- Na2Th3Ge6As10 in I-43d, #220: ML-r2SCAN+rVV10 bulk over shear modulus 1.77
- Sc4InC2Se in C2/m, #12: ML-r²SCAN bulk over shear modulus 1.55